Neural-network predictions for real and hypothetical materials (not simulated directly).

According to ML-DFT-r2SCAN, the lithium manganese titanium selenide Li<sub>3</sub>MnTi<sub>2</sub>Se<sub>6</sub> (No. 2) has an electron m* (∥ c) of 2.19 m_0.
At the ML-DFT-r2SCAN level, the osmium arsenide OsAs<sub>4</sub> (No. 85) shows an electron m* (∥ c) of 0.42 m_0.